Surrogate-model predictions for known or invented materials.

With an ML model of the study of adsorption in HSE06+D4 (starting from r²SCAN's structures), we obtain for the (100) facet of monoclinic gallium(III) selenide [Cc] an E$_{ads}$(O) from HSE06+D4 of 1.90 eV.
With ML-RPBE, we obtain for the (121) facet of orthorhombic Sn$_4$Ce$_5$Se [Immm] a N adsorption energy (RPBE) of -1.21 eV.
With ML-DFT (r2SCAN), we obtain for the (320) surface of CdZrO3 [Pna21] a ΔE$_{ads}$(HCOO) at the r²SCAN level of -0.93 eV.
Calculations on the (10$\bar{1}$0) facet of hexagonal Ga$_2$Ca [P6$_3$/mmc] with an ML model of the study of adsorption in HSE06 (starting from r²SCAN's structures) yield a DFT-HSE06 adsorption energy of atomic hydrogen of -0.49 eV.
Calculations on the (110) facet of cubic PtNi$_4$Zr [F$\bar{4}$3m] with ML-BEEF-vdW, on RPBE's structures yield an adsorption energy ΔE_H calculated with the BEEF-vdW functional of -0.64 eV.
Calculations on the (111) facet of cubic Ir$_3$SnNi$_{11}$Mg$_2$ [Pm$\bar{3}$m] with an ML model of the study of adsorption in HSE06 (starting from r²SCAN's structures) yield an energy of adsorption of OH from the Heyd–Scuseria–Ernzerhof (HSE06) functional of -0.40 eV.
Calculations on the (101) facet of orthorhombic Sb$_3$MoO$_7$ [Cmcm] with ML-RPBE yield a N adsorption energy (RPBE) of 0.87 eV.
With ML-RPBE, we obtain for the (100) surface of CuTbTe [Pbcn] a RPBE adsorption energy of CO of -0.87 eV.
Calculations on the (001) facet of tetragonal Al$_{10}$S$_{19}$ [P4$_2$/n] with ML-DFT (r2SCAN) yield a r2SCAN-calculated sulfur adsorption energy ΔE_S of 0.55 eV.
With an ML model of the study of adsorption in HSE06 (starting from r²SCAN's structures), we obtain for the (010) facet of orthorhombic CoTc [Pnma] an energy of adsorption of H$_2$O from the Heyd–Scuseria–Ernzerhof (HSE06) functional of -0.60 eV.
Calculations on the (111) facet of cubic Fe$_3$Mo [Pm$\bar{3}$m] with ML-DFT (r2SCAN) yield a ΔE$_{ads}$(CH$_3$) at the r²SCAN level of 0.00 eV.
With an ML model of the study of adsorption in HSE06+D4 (starting from r²SCAN's structures), we obtain for the (110) facet of tetragonal titanium dioxide [P4$_2$/mnm] an adsorption energy E$_{ads}$ of NH$_3$ calculated using HSE06 with the D4 dispersion correction of -1.34 eV.
With ML-RPBE, we obtain for the (001) facet of orthorhombic GaCo$_2$YC [Cmcm] a H adsorption energy (RPBE) of -0.70 eV.
With ML-DFT (r2SCAN), we obtain for the (110) surface of Sc3Ga4 [I4/mmm] a ΔE$_{ads}$(OH) at the r²SCAN level of -1.99 eV.
Calculations on the (10$\bar{1}$1) facet of rhombohedral UB$_6$O$_{12}$ [R$\bar{3}$] with ML-RPBE yield a H adsorption energy (RPBE) of -0.44 eV.
With ML-BEEF-vdW, on RPBE's structures, we obtain for the (110) facet of monoclinic tricobalt tetraselenide [C2/m] an adsorption energy ΔE_N calculated with the BEEF-vdW functional of 1.67 eV.
Calculations on the (012) facet of monoclinic In$_3$NiSi$_4$ [P2$_1$/m] with ML-RPBE yield a RPBE adsorption energy of CO of -0.60 eV.
With an ML model of the study of adsorption in HSE06+D4 (starting from r²SCAN's structures), we obtain for the (10$\bar{1}$1) facet of trigonal Sn$_{25}$Te$_{48}$ [P$\bar{3}$1m] an E$_{ads}$(H) from HSE06+D4 of -0.27 eV.
With ML-DFT (r2SCAN), we obtain for the (101) facet of tetragonal Al$_5$Mg$_3$ [I4/mmm] a ΔE$_{ads}$(OH) at the r²SCAN level of -1.65 eV.
With an ML model of the study of adsorption in HSE06+D4 (starting from r²SCAN+rVV10's structures), we obtain for the (013) facet of orthorhombic Zr$_2$Sc$_5$N$_8$ [Immm] an E$_{ads}$(H) from HSE06+D4 of -1.98 eV.
Calculations on the (100) surface of CsReI2Cl9 [P2/c] with ML-RPBE yield a N adsorption energy (RPBE) of 2.40 eV.
With an ML model of the study of adsorption in HSE06 (starting from r²SCAN's structures), we obtain for the (101) facet of tetragonal tin dioxide [I4$_1$/amd] an energy of adsorption of NH$_3$ from the Heyd–Scuseria–Ernzerhof (HSE06) functional of -1.23 eV.
With ML-RPBE, we obtain for the (10$\bar{1}$) facet of monoclinic MoRhSr$_2$O$_6$ [C2/m] a N adsorption energy (RPBE) of 0.70 eV.
With an ML model of the study of adsorption in HSE06 (starting from r²SCAN's structures), we obtain for the (021) facet of orthorhombic In$_3$Pd$_4$Sr$_2$ [Cmce] an energy of adsorption of CO from the Heyd–Scuseria–Ernzerhof (HSE06) functional of -1.25 eV.